Sc2Cu4Pd2N (space group I4/mmm, no. 139) by ML-DFT-r2SCAN => hyperbolic spectral bandwidth Δ(ħω) 0.000 eV
YNi2N3 (space group P6/mmm, no. 191) by ML-DFT-r2SCAN => interband ε_2 at 1.5 eV 13.7
Be2CdS3 (space group Cmc21, no. 36), V_S, at the chemical potential limit most favorable to the defect by ML-r2SCAN with HSE06 band edges (remark: further charges may be stable) => ΔE_f(q = +2) with the Fermi energy at the VBM -1.45 eV
CaFeN2 (space group Cc, no. 9) by ML-DFT-r2SCAN => hydrostatic bulk modulus 83 GPa
Na3Ba2TaN4 (space group C2/c, no. 15) by ML-DFT-r2SCAN => splitting between the lowest and second-lowest conduction bands 0.30 eV
Pr5Y11O24 (space group P1) by ML-DFT-r2SCAN => average longitudinal optical (LO) phonon energy 69.3 meV
C16H14ClFO4 (space group P21, no. 4) by ML-r2SCAN+rVV10 shifted to the HSE06 gap => direct optical absorption onset E_onset at 1 μm⁻¹ 4.15 eV
NaEr(HfO3)2 (space group Pmc21, no. 26) by ML-r2SCAN with spin–orbit coupling => conduction-band spin splitting Δ_c 0.2 meV
HfAl4Ag2Hg3Se12 (space group P-1) by ML-DFT-r2SCAN => ω_max 405 cm⁻¹
Ca4In6O12Te (space group R3m, no. 160) by ML-DFT-r2SCAN => elastic modulus c44 24.0 GPa
Na4U4AlCr3O12 (space group Cm, no. 8) by ML-r2SCAN+rVV10 => degree of spin polarisation at the Fermi energy 13 %
KMg2F5 (space group Cmcm) by ML-DFT-HSE06 => estimated SOC-corrected band gap 8.89 eV